| formula | space group | theory | shear elastic modulus [GPa] |
|---|---|---|---|
| Au3SnMg2 | P2_1/m | ML-r²SCAN | 23.4 |
| NiCu3O4 | Cmmm | ML-r²SCAN | 51 |